Task: estimate the ML-r2SCAN+rVV10 result for a hexagonal La(0001)/KO(010) stack, fit 4 (remark: this method failed a lab check).
Answer: work of separation (WoS) 1.71 J m⁻²

Task: estimate the ML-r2SCAN result for amorphous Rh80Ca12Si4Zr4 (remark: a learned potential made the glass; the modulus is about 15% above a fully relaxed glass's).
Answer: Young's modulus 101 GPa

Q: What does ML-r2SCAN give for CrPd6Pt2 (P-1)?
A: The plasma frequency is 3.55 eV.

Q: What does ML-r2SCAN+U and HSE06 give for cesium magnesium chromium fluoride (CsMgCrF6) (Imma)?
A: The electronic part of the relative permittivity (εel) is 2.18.